Approximate values from a learned model for materials that may not exist (not simulated directly)

ML-r2SCAN gives perovskite ErScO₃ an ion-clamped dielectric constant of 4.33.

ML-r2SCAN gives LuLa7O12 (I212121) an ion-clamped dielectric constant of 4.03.

ML-PBEsol+U predicts that WMo2Se8 (P-1) has an ion-clamped dielectric constant of 12.1.

ML-HSE06 gives Li2Mg(CO3)2 (R-3) an ion-clamped dielectric constant of 2.47.

ML-HSE06 predicts that Rb₈CdPbBr₁₂ (rubidium cadmium lead bromide) (P2₁/m) has an ion-clamped dielectric constant of 2.82.

ML-HSE06 predicts that HfSnTiO₆ (hafnium tin titanium oxide) (P4₂nm) has an ion-clamped dielectric constant of 4.60.

ML-r2SCAN+U and HSE06 predicts that Ca1 Nb2 O14 Sr2 Zr4 (P1̄) has an ion-clamped dielectric constant of 5.37.

ML-r2SCAN gives Ca5 Ga2 O14 Si3 (P1̄) an ion-clamped dielectric constant of 3.04.